Neural-network predictions for materials that may not exist.

Crystal  Symmetry  Functional  Result
Ti$_{2}$Ba$_{6}$GeS$_{12}$  P$\bar{1}$  ML-r²SCAN+rVV10 shifted to the HSE06 gap  birefringence (λ = 589 nm) 0.09
Sn$_{7}$NiCo$_{2}$  I4/mmm  ML-DFT-r2SCAN  E$_{coh}$ 3.6 eV/atom